According to ML-r2SCAN, Zn2ScSbO6 in Cc has an electronic permittivity of 4.1.
According to ML-r2SCAN, Y6Mg5In3N5 in P-3m1 has a formation energy of -1.1 eV per atom.
According to ML-r²SCAN+rVV10, Zr2MnSn3 in Cmmm has an estimated band gap of 0.0 eV.
At the ML-HSE06 level, CaZnGe3O8 in P-1 shows an electronic permittivity of 3.1.
At the ML-r2SCAN level, the (100) surface plane of Rb2TiV2O8 in P4bm shows a surface energy of 0.6 J/m².
At the ML-r²SCAN+rVV10 level, CsRbNa2OCl2 in I4mm shows a hole mass of 2.7 m_e.
According to ML-HSE06, HfZn4CrSiRu3 in I-4 has an estimated band gap of 0.0 eV.
According to ML-r2SCAN, MgHf in P-3m1 has a mean linear thermal expansion at 300 K of 12 ppm/K.